Surrogate-model predictions

1. P63/mmc Hf2S(0001) on Pnma LaYO3(110): ML-r²SCAN+rVV10 (remark: this method failed a lab check: work of separation) separation work 2.09 J/m^2
2. orthorhombic Zr3AlN(001)/tetragonal Ti3Ge(110): ML-r²SCAN+rVV10 separation work 2.88 J/m^2
3. orthorhombic YSi(001)/hexagonal WN(0001): ML-r²SCAN+rVV10 separation work 3.69 J/m^2
4. cubic LaPt2(110)/cubic LaZn(100): ML-r²SCAN+rVV10 separation work 2.89 J/m^2
5. tetragonal Ca4As2O(101)/cubic BP(110): ML-r²SCAN+rVV10 separation work 0.99 J/m^2
6. rhombohedral Ni3Se2(10-11)/orthorhombic SrCaGe(100): ML-r²SCAN+rVV10 (remark: this method failed a lab check: work of separation) separation work 1.17 J/m^2
7. α-Ta(110)/hexagonal Hf5Al3N(0001): ML-r²SCAN+rVV10 separation work 4.23 J/m^2
8. Fd-3m NdPt2(110) on P-3m1 Ta2C(0001): ML-r²SCAN+rVV10 separation work 4.34 J/m^2
9. Fm-3m Ag(111) on P4/mmm NbRu(101): ML-r²SCAN+rVV10 separation work 2.85 J/m^2
10. Ca(001) coating on 4H-structured SiC(11−20): ML-r²SCAN+rVV10 (remark: this method failed its lab check) ideal work of separation (W_sep) 2.32 J/m^2
11. Fm-3m TbAs(100) on Pnnm RuP2(010): ML-r²SCAN+rVV10 (remark: this method failed a lab check: work of separation) separation work 1.34 J/m^2
12. β-W(110)/β-KBiS2(10-14): ML-r²SCAN+rVV10 (remark: this method failed a lab check: work of separation) separation work 2.96 J/m^2
13. hexagonal TiB2(10-12)/L12 Ni3Si(100): ML-r²SCAN+rVV10 separation work 4.98 J/m^2
14. β-W(110)/bcc Cs(110): ML-r²SCAN+rVV10 separation work 0.98 J/m^2
15. La(001) coating on KCl(001): ML-r²SCAN+rVV10 (remark: this method failed a lab check: a work of adhesion's change between two substrates) ideal work of separation (W_sep) 0.37 J/m^2
16. monoclinic BiSe2(100)/tetragonal Ba2CaWO6(110): ML-r²SCAN+rVV10 separation work 0.79 J/m^2